| compound | space group | system | functional | remark | result |
|---|---|---|---|---|---|
| Co7As8 | P2/m, monoclinic | - | ML-r2SCAN | - | heat of formation -0.18 eV atom⁻¹ |
| Ta4CN3 | Pm-3m, cubic | - | ML-r2SCAN | - | Drude plasma energy ħΩ_p 9.58 eV |
| C18H18Br2N2O2 | P-1, triclinic | - | ML-r2SCAN+rVV10 | - | effective mass of a hole (m*h) 6.7 m_0 |
| (102)-oriented CuSrTeH surface | P4/nmm, tetragonal | - | ML-r2SCAN+rVV10 | - | E_surf 0.54 J/m2 |
| Hg2GaSn | Pnnm | (121) surface | ML-r2SCAN | - | vacuum work function 4.15 eV |
| indium arsenide/In0.9375Al0.0625P interface, coherently strained to (001)-oriented InP | - | - | ML-HSE06 + SOC | this method failed a lab check | ΔEv (first layer relative to the second layer) 0.60 eV |
| titanium(0001) in contact with brookite-structured titanium dioxide (110) | - | - | ML-r2SCAN+rVV10 with HSE06 band edges | - | electron injection barrier 0.24 eV |
| RhIrSe2F2 | I-4, tetragonal | - | ML-r2SCAN+rVV10 | - | bulk modulus B 60 GPa |
| Ag6SbAsS6 | R3, rhombohedral | - | ML-r2SCAN | - | r2SCAN high-frequency relative permittivity 7.94 |
| BeCdTe2 | R3m, rhombohedral | beryllium interstitial migration, ion charge: 2, path: the easiest | ML-HSE06 on a learned potential's paths | - | migration energy 0.60 eV |
| Ga0.59Ta0.24Al0.11Y0.06O0.98N0.51 glass | - | - | ML-r2SCAN | a learned potential made the glass | ΔEf -2.01 eV atom⁻¹ |
| hafnium triselenide (001) [P21/m]/bismuth oxytelluride (103) [I4/mmm] stack | - | - | ML-r2SCAN+rVV10 | this method failed a lab check | ideal work of separation (W_sep) 0.40 J/m2 |
| (111)-oriented ZnPd4Ni surface | P4/mmm, tetragonal | - | ML-r2SCAN | - | vacuum work function 4.71 eV |
| ScGaN2 | Pmc21 | (010) surface | ML-r2SCAN | - | ionisation energy 4.50 eV |
| amorphous Ba61Nb19Ti13Si7 oxide | - | - | ML-r2SCAN with HSE06's shift | a learned potential made the glass; this method failed a lab check | estimated Tauc gap 4.71 eV |
| actinium(III) chloride (AcCl3) | P63/m, hexagonal | interstitial lithium atom | ML-DD-RSH-CAM | further charges may be stable | (+/0) CTL above the VBM 7.10 eV |
| TaAuSbS5 | Pm, monoclinic | - | ML-PBEsol | - | estimated VBM–CBM gap 0.00 eV |
| (103)-oriented Mo4Nb5Hf surface | P4/mmm, tetragonal | - | ML-r2SCAN | - | E_surf 2.56 J/m2 |
| FeNi(101) [P4/mmm]/thallium antimony telluride (0001) [R-3m] interface | - | - | ML-r2SCAN+rVV10 with HSE06 band edges | this method failed a lab check | electron injection barrier -0.27 eV |
| MnNa2Se2 | I4/mmm, tetragonal | - | ML-evGW0 | - | estimated VBM–CBM gap 3.51 eV |
| HfV2O7 | I213 | - | ML-r2SCAN | - | shear modulus μ 30.8 GPa |
| Sc0.33La0.29Hf0.24Al0.14O0.95N0.45 glass | - | - | ML-r2SCAN | a learned potential made the glass | static dielectric constant ε0 22.2 |
| amorphous As19Ge33S48 | - | - | ML-r2SCAN+rVV10 | a learned potential made the glass | E 26.8 GPa |
| CoNi on amorphous SiO2 | - | - | ML-r2SCAN | a learned potential made the glass; this method failed a lab check | effective work function (EWF) 4.28 eV |